These calculated values have been blurred a little, so none is exact

## β-Ga2O3, first-neighbour pair formed by Zr at a site normally held by Ga and S occupying one O site
approximate HSE06 results
binding energy for S_O(0) + Zr_Ga(+1) → S_O–Zr_Ga(+1): -0.63 eV

## crystalline InGaZnO4, with Ga and Zn ordered in rows, nearest-neighbour pair of Al on the Zn sublattice and one F atom in an interstitial position
approximate HSE06 results
remark: the host may rearrange around Al_Zn–F_i(+1); F_i can rearrange into a lower defect
binding energy (positive if they attract) (Al_Zn(+1) + F_i(0) → Al_Zn–F_i(+1)): 0.21 eV

## HfZrO4 [Pc], W substituting for Hf directly beside interstitial O, an ordered alloy
approximate HSE06 results
reaction energy gain for W_Hf(0) + O_i(-2) → W_Hf–O_i(-2): -0.01 eV

## hexagonal GaN, As on N's site next to Mn on Ga's site
approximate HSE06 results
binding energy for all-neutral constituents: 0.62 eV

## monoclinic ZrO2, Si replacing a Zr atom beside Ge at a Zr site
approximate HSE06 results
binding energy (Fermi level at the host's own trapped hole's level): 0.15 eV

## alpha-Al2O3 [R-3c], C on O's site next to La on Al's site
approximate HSE06 results
binding energy with pair and constituents neutral: 1.05 eV

## α-quartz SiO2, substitutional C on the O site and one N atom in place of a host O atom on neighbouring sites
approximate HSE06 results
binding energy of the +1 complex: 4.95 eV

## diamond cubic Si [Fd-3m], nearest-neighbour configuration of Ge occupying one Si site and B substituting for Si
approximate HSE06 results
charge-neutral pair binding energy: 0.6 eV